- tetragonal BiOBr (001)/hexagonal LaBr3 (10-10) interface: ML-r2SCAN+rVV10 (remark: this method failed a lab check) work of separation 0.16 J/m²
- Tl3(B12H12)Br [R-3m]: ML-r2SCAN formation energy -0.27 eV per atom
- tetragonal Sb2W3H [I-4m2], (105) surface plane: ML-r2SCAN surface energy 0.66 J/m²
- Sr2CaMgAs2Se [P1]: ML-r2SCAN bulk modulus 45.1 GPa
- monoclinic NH4H2PO3 [P21/c]: ML-r2SCAN+rVV10 bulk modulus 22.6 GPa
- Ba4Ca6Al15Fe30 [P-62m]: ML-r2SCAN formation energy -0.03 eV per atom
- SbAsCl2Se [P3m1]: ML-r2SCAN+rVV10 shear modulus 11.2 GPa
- orthorhombic AgRhCS4 [Imma]: ML-r2SCAN hole mass 1.35 m_e
- orthorhombic Mg2HfO4 [Cmc21], Mg_Hf + Hf_Mg antisite pair, charge: 0: ML-r2SCAN energy to exchange two nearby atoms 0.74 eV
- RbCrP2Se7 [Pmmm]: ML-r2SCAN mean lattice thermal conductivity with one isotope of each element at 300 K by the Boltzmann equation in r2SCAN 0.51 W/(m K)
- AlAs1−xSbx (x = 0.6875)/AlxGa1−xAs (x = 0.375) heterostructure (substrate: InP(001)): ML-HSE06+SOC (remark: this method failed a lab check) electron barrier from the first layer into the second -0.32 eV
- Pt (111)/single-layer MoSe2 contact: ML-r2SCAN+rVV10 with HSE06 band edges (remark: this method failed a lab check) electron barrier 1.02 eV
- In0.5Ga0.5As/GaAs0.25Sb0.75 on InAs(001): ML-HSE06+SOC (remark: this method failed a lab check) electron barrier from the first layer into the second 0.51 eV
- orthorhombic ReB [Cmcm], (113) surface plane: ML-r2SCAN surface energy 2.91 J/m²
- Sr2FeOs3Si4 [P42/nnm], neutral Sr vacancy, Sr-rich: ML-r2SCAN formation energy 3.60 eV
- tetragonal CoScTeO6 [P42nm]: ML-r2SCAN+U (remark: without LO-TO splitting) highest zone-center phonon 790 cm⁻¹